These calculated values have been blurred a little, so none is exact

{"formula": "β-Ga2O3", "case": "Ti_Ga substitutional defect immediately neighbouring the O monovacancy", "xc": "approximate HSE06", "complex binding energy, Ti_Ga(+1) + v_O(0) → Ti_Ga–v_O(+1) [eV]": -0.79}
{"formula": "silicon", "case": "Se on Si's site next to Se on Si's site", "xc": "approximate HSE06", "neutral binding energy [eV]": 1.58}
{"formula": "wurtzite GaN", "case": "B interstitial in charge state +3", "xc": "approximate r2SCAN", "migration barrier (within the (0 0 1) plane) [eV]": 1.44}
{"formula": "alpha-Al2O3", "sg": "R-3c", "case": "first-neighbour pair formed by Mg occupying one Al site and Ti on the Al sublattice", "xc": "approximate HSE06", "binding energy (positive if they attract) (Mg_Al(-1) + Ti_Al(-1) → Mg_Al–Ti_Al(-2)) [eV]": -0.13}
{"formula": "zinc-blende InP", "case": "carbon at a phosphorus site paired with zinc at an indium site", "xc": "approximate HSE06", "remark": "C_P–Zn_In(+2) can rearrange into a lower defect; the host may rearrange around C_P–Zn_In(+2)", "transition level above valence band (+2/-1) [eV]": -0.07}
{"formula": "4H-silicon carbide", "case": "interstitial C paired with a vanadium-on-Si substitution", "xc": "approximate HSE06", "binding energy (positive if they attract) (between neutral defects) [eV]": 2.42}
{"formula": "zinc-blende AlAs", "sg": "F-43m", "case": "nearest-neighbour configuration of a single C atom replacing As and substitutional Te on the As site", "xc": "approximate HSE06", "binding energy (Fermi level at the valence band's top) [eV]": 0.18}
{"formula": "hexagonal BN", "case": "complex of a vacancy on the N sublattice and Be substituting for B at nearest-neighbour separation", "xc": "approximate HSE06", "binding energy evaluated at the valence band's top [eV]": 2.45}
{"formula": "germanium", "case": "Si on Ge moving with a neighbouring V_Ge in the -2 charge state, unpaired electrons: 2", "xc": "approximate r2SCAN", "remark": "The lowest form has the vacancy as far from the guest as the definition allows, so they may repel, and be kept together only by the definition; At the lowest form or the saddle a carrier is only weakly bound, and spreads over much of the supercell; If the spin changes on the way, to 0 unpaired electrons, the barrier in r2SCAN could be as low as 0.39 eV; If the spin changes on the way, to 0 unpaired electrons, the barrier in HSE06 could be as low as 0.41 eV", "migration barrier (in all three dimensions) [eV]": 0.57}
{"formula": "zinc-blende GaP", "case": "Te atom occupying a P site next to a V_Ga vacancy", "xc": "approximate HSE06", "remark": "v_Ga can rearrange into a lower defect", "defect-pair binding energy for Te_P(+1) + v_Ga(-3) → Te_P–v_Ga(-2) [eV]": 1.82}
{"formula": "HfO2", "case": "P interstitial, q = +5, monoclinic", "xc": "approximate HSE06", "migration energy (within the (1 0 0) plane) [eV]": 2.12}
{"formula": "wurtzite ZnO", "case": "Sn-on-Zn substitution as a nearest neighbour of the Cu_Zn substitutional defect", "xc": "approximate HSE06", "remark": "at or just beyond a band edge in HSE06", "(+1/0) level measured from the valence band maximum [eV]": 2.97}
{"formula": "monoclinic ZrO2", "case": "Ga-on-Zr substitution paired with Ti substituting for Zr at nearest-neighbour distance", "xc": "approximate HSE06", "binding energy (positive if they attract) (Ga_Zr(0) + Ti_Zr(0) → Ga_Zr–Ti_Zr(0)) [eV]": 0.45}
{"formula": "cubic BAs", "sg": "F-43m", "case": "Si-on-B substitution as a nearest neighbour of a single B vacancy", "xc": "approximate HSE06", "binding energy for all-neutral constituents [eV]": 1.59}
{"formula": "crystalline InGaZnO4, with Ga and Zn ordered in rows", "case": "nearest-neighbour configuration of the Hf_In substitutional defect and the V_Zn defect", "xc": "approximate HSE06", "complex binding energy, Hf_In(+1) + v_Zn(-2) → Hf_In–v_Zn(-1) [eV]": 1.08}
{"formula": "β-Si3N4", "case": "single Si vacancy adjacent to the O-on-N substitution", "xc": "approximate HSE06", "remark": "the host may rearrange around O_N–v_Si(0); O_N–v_Si can rearrange into a lower defect; v_Si can rearrange into a lower defect", "binding energy of the 0 complex [eV]": 3.21}
{"formula": "HfZrO4", "sg": "Pc", "case": "missing oxygen atom beside a carbon atom occupying an oxygen site, an ordered alloy", "xc": "approximate HSE06", "remark": "the host may rearrange around C_O–v_O(+8); C_O–v_O(+8) may not be converged; the host may rearrange around C_O(+6); C_O(+6) may not be converged", "complex binding energy with E_F at the host's own trapped hole's level [eV]": -0.36}
{"formula": "zinc-blende GaAs", "case": "complex of the B_Ga substitutional defect and the Ga vacancy at nearest-neighbour separation", "xc": "approximate HSE06", "remark": "B_Ga–v_Ga can rearrange into a lower defect", "-2/-3 thermodynamic level (from VBM) [eV]": 0.72}
{"formula": "zinc-blende GaSb", "case": "interstitially diffusing K in the +1 charge state", "xc": "approximate r2SCAN", "migration enthalpy (in all three dimensions) [eV]": 1.5}
{"formula": "bixbyite Sc2O3", "case": "Si_Sc-V_O complex", "xc": "approximate HSE06", "binding energy (positive if they attract) (between neutral defects) [eV]": 1.09}
{"formula": "In2O3", "case": "Co atom at an interstitial site carrying total charge +3, bixbyite", "xc": "approximate r2SCAN", "remark": "At the highest saddle the closed shell isn't the lowest electronic state; If the spin changes on the way, to 2 unpaired electrons, the barrier in r2SCAN in the smaller cell could be as low as 1.27 eV; If the spin changes on the way, to 4 unpaired electrons, the barrier in r2SCAN could be as low as 1.04 eV; If the spin changes on the way, to 4 unpaired electrons, the barrier in HSE06 could be as low as 0.83 eV", "diffusion barrier (in all three dimensions) [eV]": 1.29}
{"formula": "CaF2", "sg": "Fm-3m", "case": "migration of interstitial indium, fluorite-type, charge +3", "xc": "approximate r2SCAN", "remark": "r2SCAN's barrier changed by -0.52 eV from the smaller supercell to the larger, so it may not be converged in the cell's size; In r2SCAN a form with the displaced host atom further from the guest, or the host further rearranged, lies up to 0.4 eV below the lowest compact form; The lowest form's or the saddle's largest moves, in the smaller cell and then in HSE06, add up to over 0.8 Å, so HSE06's value is less sure", "migration barrier (in all three dimensions) [eV]": 2.39}
{"formula": "bulk 2H-WSe2", "case": "first-neighbour pair formed by a vacancy on the Se sublattice and the Re_W substitutional defect", "xc": "approximate HSE06", "remark": "the donor level of Re_W is probably too deep", "complex binding energy with E_F at the valence band's top [eV]": -0.25}
{"formula": "hafnon, HfSiO4", "case": "S interstitial [+2]", "xc": "approximate r2SCAN", "migration energy (along [0 0 1]) [eV]": 1.5}